ML-r2SCAN predicts that SrLa2PtO5 (P4/mbm) has a me*[001] of 0.8 m_e.

ML-r2SCAN+rVV10 gives C₄H₁₂AgNGe₅ (No. 9) a me*[001] of 1.0 m_e.

ML-r2SCAN+U gives BaCu₁₄O₈ (No. 22) a me*[001] of 1.2 m_e.

ML-r2SCAN predicts that Li₃RaAs₂ (No. 23) has a me*[001] of 0.6 m_e.